Estimates for ideal, clean interfaces

- RbAlF₄ (111) on top of BaTe (100): ML-estimated r2SCAN+rVV10 work of separation 0.43 J/m²
- Bi (0001)/Ta₂O₅ (100) stack: ML-estimated r2SCAN+rVV10 (remark: this method failed a lab check: a work of adhesion's change between two substrates) work of separation 0.33 J/m²